Calculated results with some random noise added

[approximate HSE06] m-HfO2, S at the O position complexed with Sn at the Hf position (remark: a level of S_O–Sn_Hf may be missing): transition level above valence band (+2/0) = 2.14 eV
[approximate HSE06] Si-I, substitutional Au complexed with a Si self-interstitial (remark: Au_Si–Si_i(+1) has rearranged away from the named sites): transition level above valence band (+1/-1) = 0.9 eV
[approximate HSE06] hexagonal La2O3 (P-3m1), F on O's site next to a vacancy of La (remark: the host may rearrange around F_O–v_La(+1); the host may rearrange around F_O–v_La(0); F_O–v_La can rearrange into a lower defect): transition level above valence band (+1/0) = 0.7 eV
[approximate HSE06] 3C-SiC, C antisite on the Si site complexed with a C antisite on the Si site: transition level above valence band (+2/+1) = 0.3 eV
[approximate HSE06] α-quartz SiO2 (#154), Ga at the Si position complexed with N at the O position: transition level above valence band (0/-1) = 3.18 eV
[approximate HSE06] zinc-blende GaAs (#216), Be at the Ga position complexed with a Ga vacancy (remark: Be_Ga–v_Ga can rearrange into a lower defect): transition level above valence band (-3/-4) = 1.39 eV
[approximate HSE06] alpha-GaN, Sn at the Ga position complexed with a N self-interstitial: transition level above valence band (+2/+1) = 1.1 eV
[approximate HSE06] monoclinic Ga2O3, Ca at the Ga position complexed with Ti at the Ga position: transition level above valence band (+1/0) = 0.65 eV
[approximate HSE06] α-Al2O3 (R-3c), C on O's site next to Zn on Al's site: transition level above valence band (+1/-1) = 3.29 eV
[approximate HSE06] cubic Y2O3 (#206), Hf at the Y position complexed with Zr at the Y position: transition level above valence band (+1/0) = 5 eV
[approximate HSE06] monoclinic ZrO2 (#14), Sr at the Zr position complexed with Ti at the Zr position (remark: the host may rearrange around Sr_Zr–Ti_Zr(0)): transition level above valence band (0/-2) = 1.82 eV